Estimates for ideal, clean interfaces

surrogate r2SCAN+rVV10 gives Pnma BaSi2O5(100) on P63/mmc LiO(10-10) a separation work of 0.8 J m-2.
surrogate r2SCAN+rVV10 predicts that F-43m NbRuSb(110) on F-43m CdSe(110) has a separation work of 1.7 J m-2.
surrogate r2SCAN+rVV10 gives Ir₂P(100) [Fm3̄m]/Ge(100) [Fd3̄m] (remark: this method failed a lab check: work of separation) a separation work of 4.9 J m-2.
surrogate r2SCAN+rVV10 gives TaSe₃(001) [P2₁/m]/VB(010) [Cmcm] a separation work of 2.5 J m-2.
surrogate r2SCAN+rVV10 gives 6H SiC(0001)B/RbHoO₂(0001) [R3̄m] a separation work of 0.8 J m-2.
surrogate r2SCAN+rVV10 gives SiO₂(001) [I4̄2d]/RbBr(100) [Fm3̄m] a separation work of 1 J m-2.
surrogate r2SCAN+rVV10 gives Rb₂O(111) [Fm3̄m]/InSe(0001) [P6̄m2] a separation work of 0.3 J m-2.
surrogate r2SCAN+rVV10 predicts that HfMo₂(110) [Fd3̄m]/BaPd(010) [Cmcm] has a separation work of 2 J m-2.
surrogate r2SCAN+rVV10 predicts that SnWO₄(010) [Pnna]/CaCO₃(101̄1) [R3̄c] has a separation work of 0.6 J m-2.
surrogate r2SCAN+rVV10 gives MgB₂(0001) [P6/mmm]/Gd₂BiO₂(103) [I4/mmm] a separation work of 2.3 J m-2.
surrogate r2SCAN+rVV10 predicts that Fm-3m ThP(100) on I4/m Ta4N5(100) has a separation work of 1.9 J m-2.
surrogate r2SCAN+rVV10 predicts that TmIn₃(100) [Pm3̄m]/RuB₂(001) [Pmmn] has a separation work of 3.2 J m-2.
surrogate r2SCAN+rVV10 gives InSe(0001) [R3m]/La₂O₃(0001) [P3̄m1] a separation work of 0.4 J m-2.
surrogate r2SCAN+rVV10 predicts that FeGa₃(111) [P4₂/mnm]/RbLaS₂(0001) [R3̄m] has a separation work of 0.4 J m-2.
surrogate r2SCAN+rVV10 predicts that Ni₂Si(100) [Pnma]/ScGe₂(021) [Cmcm] has a separation work of 3.2 J m-2.
surrogate r2SCAN+rVV10 predicts that VN(100) [Fm3̄m]/BaO(100) [Fm3̄m] (remark: this method failed a lab check: work of separation) has a separation work of 0.8 J m-2.
surrogate r2SCAN+rVV10 predicts that ZrN(100) [Fm3̄m]/TiAl(101) [P4/mmm] has a separation work of 2.2 J m-2.
surrogate r2SCAN+rVV10 gives Pbcn W2C(101) on Pnma ZrGe(001) a separation work of 3.8 J m-2.
surrogate r2SCAN+rVV10 predicts that I4/mcm Hf2Ge(101) on P63/mmc Ti2AlN(0001) has a separation work of 3.8 J m-2.
surrogate r2SCAN+rVV10 gives Ta(110) [Im3̄m]/SrPd₅(101̄0) [P6/mmm] a separation work of 4.8 J m-2.
surrogate r2SCAN+rVV10 gives a film of Nb(110) on Sc-ended ScB₂(112̄1) (remark: this method has passed no lab check, and failed one on pairs that react) an ideal work of separation (W_sep) of 2.7 J m-2.
surrogate r2SCAN+rVV10 predicts that RuB₂(100) [Pmmn]/In(001) [I4/mmm] has a separation work of 2 J m-2.
surrogate r2SCAN+rVV10 gives PdGa(100) [P2₁3]/Pd₇Se₂(101̄) [P2₁/c] a separation work of 2.7 J m-2.
surrogate r2SCAN+rVV10 gives P-3m1 ZrTe2(0001) on Pm-3m FeNi3(110) a separation work of 1.8 J m-2.
surrogate r2SCAN+rVV10 predicts that Pm-3m NiAl(110) on R-3 Mo3Te4(01-12) has a separation work of 1 J m-2.
surrogate r2SCAN+rVV10 gives MgBr₂(0001) [P3̄m1]/SiC₂N₄(110) [Pn3̄m] a separation work of 0.1 J m-2.
surrogate r2SCAN+rVV10 gives NiB(111) [Cmcm]/Al(111) [Fm3̄m] a separation work of 2.6 J m-2.
surrogate r2SCAN+rVV10 gives P6/mmm SrAg5(11-21) on P-3m1 Cs2PtC2(11-20) (remark: this method failed a lab check: work of separation) a separation work of 0.8 J m-2.
surrogate r2SCAN+rVV10 gives Pnma SrZnO2(001) on R-3 CrI3(0001) a separation work of 0.5 J m-2.
surrogate r2SCAN+rVV10 gives Mo(100) [Im3̄m]/ScPt₃(100) [Pm3̄m] a separation work of 4.8 J m-2.
surrogate r2SCAN+rVV10 predicts that NaLuS₂(101̄4) [R3̄m]/YScO₃(100) [Pnma] has a separation work of 1.1 J m-2.
surrogate r2SCAN+rVV10 predicts that AuZn(110) [Pm3̄m]/CuInO₂(011̄2) [R3̄m] (remark: this method failed a lab check: work of separation) has a separation work of 1.2 J m-2.